Approximate values: calculated results with some random noise added.

We report the approximate DFT-HSE06 (0/2−) level relative to the valence band maximum for an oxygen self-interstitial in ferroelectric orthorhombic HfO2 as 2.09 eV.
For a zirconium-on-hafnium substitution next to an oxygen self-interstitial in monoclinic HfO2, approximate DFT-r2SCAN gives the (0/2−) level relative to the valence band maximum as 1.8 eV.
We report the approximate PBE0 (+/−) level relative to the valence band maximum for an arsenic-on-silicon substitution next to a carbon-on-silicon substitution in alpha-quartz SiO2 (P3221, no. 154) (remark: the host may rearrange around As_Si–C_Si(-1)) as 4.4 eV.
We consider a fluorine-on-oxygen substitution next to a fluorine-on-oxygen substitution in wurtzite BeO (P63mc, no. 186), for which the approximate DFT-HSE06 (0/2−) level relative to the valence band maximum is about 7.7 eV.
At the approximate PBE0 level, the (2+/+) level relative to the valence band maximum for a magnesium-on-scandium substitution next to a silicon-on-scandium substitution in cubic Sc2O3 (Ia-3, no. 206) is 1.16 eV.
With the approximate DFT-r2SCAN functional, the (3+/2+) level relative to the valence band maximum for a carbon-on-oxygen substitution next to a lutetium-on-hafnium substitution in m-HfO2 works out to about 1.32 eV.
The (+/0) level relative to the valence band maximum for a missing nitrogen atom in h-BN (P63/mmc, no. 194), according to approximate DFT-r2SCAN, is about 2.65 eV.
Within approximate PBE0, the (2+/+) level relative to the valence band maximum for a carbon-on-boron substitution next to a carbon-on-boron substitution in c-BN comes to about 4.8 eV.
The (−/3−) level relative to the valence band maximum for a calcium-on-hafnium substitution next to the copper interstitial in monoclinic HfO2, according to approximate DFT-r2SCAN, is about 4.23 eV.
The approximate DFT-r2SCAN data give the (−/2−) level relative to the valence band maximum for substitutional tin next to substitutional zinc in diamond cubic Si (Fd-3m, no. 227) as 0.81 eV.
Using approximate DFT-HSE06, we find that the (4−/5−) level relative to the valence band maximum for a tantalum-on-hafnium substitution next to a missing hafnium atom in ordered Hf0.5Zr0.5O2 (Pc, no. 7, alloy in an ordered configuration) (remark: Ta_Hf–v_Hf(-4) may not be converged; Ta_Hf–v_Hf(-5) may not be converged) is about 6.1 eV.
For a carbon-on-oxygen substitution next to the hydrogen interstitial in β-Ga2O3 (C2/m, no. 12) (remark: C_O–H_i(+5) may not be converged; the host may rearrange around C_O–H_i(+5)), we find the approximate DFT-r2SCAN (5+/3+) level relative to the valence band maximum to be 0.43 eV.
Evaluating the (0/−) level relative to the valence band maximum for a lithium-on-gallium substitution next to a titanium-on-gallium substitution in beta-Ga2O3 with approximate PBE0 gives about 1.29 eV.
Applied to C on Si's site next to interstitial Na in alpha-quartz SiO2 (P3221) (remark: C_Si–Na_i can rearrange into a lower defect), approximate PBE0 gives the (2+/+) level relative to the valence band maximum as 0.21 eV.
In the approximate PBE0 description of S on N's site next to S on N's site in BN (F-43m), the (2+/0) level relative to the valence band maximum is 5.68 eV.
At the approximate DFT-r2SCAN level, the (2+/0) level relative to the valence band maximum for a tantalum-on-hafnium substitution next to the hydrogen interstitial in monoclinic HfO2 (P21/c, no. 14) is about 2.86 eV.
Result for a lanthanum-on-hafnium substitution next to a titanium-on-hafnium substitution in zircon-type HfSiO4, approximate DFT-r2SCAN level, (+/0) level relative to the valence band maximum: -0.19 eV.
Entry for a nitrogen-on-oxygen substitution next to a missing oxygen atom in cubic Sc2O3 (Ia-3, no. 206) (remark: N_O–v_O(+6) may not be converged): approximate PBE0 (6+/4+) level relative to the valence band maximum = 1.46 eV.
